Estimated by a model fitted to DFT

β-Ga2O3 (C2/m), complex of an interstitial Li atom and the Mo_Ga substitutional defect at nearest-neighbour separation; ML-estimated HSE06; energy released by the reaction Mo_Ga(+3) + Li_i(+1) → Mo_Ga–Li_i(+4): -1.01 eV
bixbyite In2O3, Ge on In's site next to interstitial N; ML-HSE06; Fermi-level-dependent binding energy at the conduction band's bottom: 0.95 eV
Si2N2O (Cmc21), O at a site normally held by Si directly beside one K atom in place of a host Si atom; ML-HSE06; neutral complex dissociation energy: 3.28 eV
zinc-blende InP (F-43m), C substituting for In in the first coordination shell of a single P atom replacing In; ML-estimated HSE06; reaction energy gain for C_In(+1) + P_In(+1) → C_In–P_In(+2): 0.45 eV
cubic GaAs, complex of bromine replacing an arsenic atom and substitutional copper on the gallium sublattice; ML-HSE06; binding energy of the pair in charge state 0: 1.67 eV
HfO2 (Pca21), Cd_Hf substitution paired with W substituting for Hf; surrogate HSE06; binding energy in the neutral charge state: 5.23 eV
wurtzite GaN, nearest-neighbour pair of one N atom in an interstitial position and the Cu_i defect; ML-HSE06; binding energy of the pair in charge state +2: -0.06 eV
4H-SiC, titanium substituting for silicon beside aluminum at a carbon site; estimated HSE06; fixed-charge binding energy for Al_C(-1) + Ti_Si(0) → Al_C–Ti_Si(-1): 0.33 eV
alpha-Al<sub>2</sub>O<sub>3</sub>, vanadium in an interstitial position paired with a Ge substitutional on Al; estimated HSE06 hybrid DFT; association energy ((Ge<sub>Al</sub>–vanadium<sub>i</sub>) (q = +1) from Ge<sub>Al</sub> (q = 0) + vanadium<sub>i</sub> (q = +1), > 0 is attractive): 1.33 eV
baddeleyite (ZrO2), Mg at a site normally held by Zr immediately neighbouring W substituting for Zr; estimated HSE06; binding energy of the complex formed via Mg_Zr(-2) + W_Zr(+1) → Mg_Zr–W_Zr(-1): 0.61 eV
wurtzite BeO (P63mc), one Si atom in place of a host O atom paired with Fe on the Be sublattice at nearest-neighbour distance; estimated HSE06; binding energy associated with Fe_Be(+1) + Si_O(+6) → Fe_Be–Si_O(+7): -1.37 eV
tetragonal SrTiO3 (I4/mcm), complex of the Fe-on-Ti substitution and substitutional Y on the Ti site at nearest-neighbour separation; surrogate HSE06; binding energy (positive if they attract) (Fermi level at the conduction band's bottom): -0.19 eV
silicon, interstitial Na atom adjacent to substitutional Te on the Si site; ML-HSE06; binding energy of the +2 complex: -0.23 eV
diamond, O_C-K_i complex; surrogate HSE06; binding energy with pair and constituents neutral: 4.63 eV
anatase TiO2, substitutional Hf on the Ti site directly beside the Ti monovacancy; estimated HSE06; energy released by the reaction Hf_Ti(0) + v_Ti(-4) → Hf_Ti–v_Ti(-4): 0.08 eV
bixbyite Sc2O3, Ti substituting for Sc in the first coordination shell of the Co interstitial; ML-predicted HSE06; energy gain upon Ti_Sc(-1) + Co_i(0) → Ti_Sc–Co_i(-1): 0.56 eV
crystalline InGaZnO4, with Ga and Zn ordered in rows, Si_In substitution paired with Ta on the Ga site; ML-HSE06; binding energy of the neutral pair: -0.26 eV
wurtzite AlN, potassium at an aluminum site beside a gallium atom occupying an aluminum site; surrogate HSE06; binding energy (positive if they attract) (Ga_Al(0) + K_Al(+2) → Ga_Al–K_Al(+2)): 0.06 eV
α-quartz SiO2, nearest-neighbor pair of a Na_i interstitial and a K_i interstitial; ML-estimated HSE06; pair binding energy for a Fermi level at the conduction band's bottom: -0.07 eV
cubic Y2O3, nearest-neighbor pair of a Te atom occupying an O site and Mg at an Y site; ML-predicted HSE06; binding energy of the +1 complex: 2.07 eV
SiGe, ordered as zinc blende (the real alloy is random), interstitial Co next to interstitial Na; ML-estimated HSE06; binding energy (positive if they attract) (Co_i(0) + Na_i(+1) + e⁻ → Co_i–Na_i(0)): 0.23 eV
beta-Si3N4 (P63/m), substitutional Na on the Si sublattice beside Ge substituting for Si; ML-HSE06; binding energy, neutral complex from neutral partners: 0.21 eV
HfSiO4 (I41/amd), Ag occupying one Hf site next to Fe at a site normally held by Hf; surrogate HSE06; pair binding energy for a Fermi level at mid-gap: -0.74 eV
HfZrO4 (Pc), Al_Zr-V_O complex, an ordered alloy; ML-HSE06; binding energy (attraction positive) for Al_Zr(0) + v_O(+2) → Al_Zr–v_O(+2): 0.83 eV